Estimates, from a fitted model

Columns: ML-estimated highest zone-center phonon frequency [meV]; ML-estimated melting temperature [kelvin]; ML-estimated Young's modulus [GPa]; ML-estimated volume modulus [GPa]
Sc6ZrSi3O17 = 124, 2200, 203, 160
BiMn3NaF16 = 83.5, 680, 40.1, 25
BiCo3(BO3)4 = 166, 1300, 163, 140
CrLaS0.12Se2.88 = 35.3, 1600, 94, 80
Na2CuW2O8 = 118, 1300, 88, 71
N4O7 = 258, 230, 14.5, 7.8
Cr2GeO4 = 89.6, 1700, 170, 130
Sr2Fe0.9409Cu0.0291Te0.89O6 = 95.1, 1800, 170, 160
O0.7Se0.3Sn = 56.3, 1100, 56, 32
Ag2S5 = 61.9, 660, 30.2, 28
Bi0.97Sn0.03 = 12.2, 520, 36.4, 36
PdKCsC2 = 226, 1100, 35.1, 30
TaSnP = 46.3, 1600, 185, 140
NdFe3Er4O12 = 83.9, 2000, 202, 180
Zr5O3 = 57.9, 2400, 233, 180
Rb4Ag2BiP3S12 = 73.3, 890, 26.5, 22
BaSe3SO9 = 134, 770, 38.1, 30
HgZn2NaF7 (space group Fd-3m) = 68.4, 940, 65, 76
Na2Co(WO4)2 = 114, 1300, 101, 90
GaGeS3 (space group R-3) = 53.0, 990, 53, 41
WIn2O6 = 107, 1900, 207, 180
LiAlS2O8 = 160, 950, 84, 48
Co2Nb2Rb4Ge6O21 = 116, 1400, 84, 68
Cu1.0875Ag0.3625Mn0.58As0.97 = 28.8, 1000, 73, 79
CsRhF4 = 67.1, 950, 56, 45
MgAgCa = 29.1, 870, 45.1, 41
Sr4SbPO = 42.9, 1700, 77, 49
Ni2Er7Pr3Te5 = 21.9, 1600, 71, 58
CuZr(GeO3)3 = 118, 1700, 122, 100
FeBa2H6 = 202, 1200, 63, 42
Mn2GeN2 = 79.6, 1300, 187, 130
InMgSiH = 119, 800, 71, 46